Bi2Ba2S5 (P-3m1, #164)
functional: ML-r²SCAN+rVV10
Young's modulus: 57 GPa

CuRb4Si2O7 (P-1, #2)
functional: ML-r²SCAN
Young's modulus: 43 GPa

CaSnBAuS6 (P321, #150)
functional: ML-r²SCAN
Young's modulus: 38 GPa

PdAg6Ga3Mg4DyLa12 (P-1, #2)
functional: ML-r²SCAN
Young's modulus: 46 GPa

Sc4SiZr3N8 (R-3m, #166)
functional: ML-r²SCAN
Young's modulus: 398 GPa

Co2As2O5 (P-1, #2)
functional: ML-r²SCAN+U
Young's modulus: 65 GPa

Ga3Ca2 (Fdd2, #43)
functional: ML-r²SCAN
Young's modulus: 80 GPa

CaCuBa14O16 (Pmmm)
functional: ML-r²SCAN
Young's modulus: 94 GPa

CaMg3Hg2Te2Se4 (Pna21)
functional: ML-r²SCAN
Young's modulus: 34 GPa

InCuPtHf (F-43m, #216)
functional: ML-r²SCAN
Young's modulus: 106 GPa

Cd3(AsO4)2 (P21/c)
functional: ML-r²SCAN
Young's modulus: 69 GPa

Zr3CO4 (Pmc21, #26)
functional: ML-r²SCAN+rVV10
Young's modulus: 269 GPa